Neural-network predictions for possibly hypothetical materials.

crystal & space group & case & functional & remark & result \\
\hline
NaNb0.75Sb0.25O3/SrSn0.25Ti0.75O3 on CaTiO3(001) & - & - & an ML model of a dielectric-dependent hybrid with spin–orbit coupling & this method failed a lab check & valence band step from the second layer to the first layer -0.35 eV \\
monoclinic B$_{3}$Be$_{2}$Cu$_{3}$Te$_{8}$ & Pc & H$_\text{i}$ & an ML model of the study of a defect (r²SCAN+rVV10, against HSE06's band edges) & further charges may be stable & E$_{f}$(defect) at E$_{F}$ = (E$_{V}$ + E$_{C}$)/2 for the most favorable chemical potentials 0.89 eV \\
orthorhombic AgIr$_{2}$La$_{2}$ & Immm & - & ML-r2SCAN & - & plasma energy ħω_p 3.60 eV \\
Pnna BiNbO4(010) on Pna21 BeSiN2(010) & - & - & ML-r²SCAN+rVV10 & this method failed a lab check & ideal work of separation 1.40 J/m^2 \\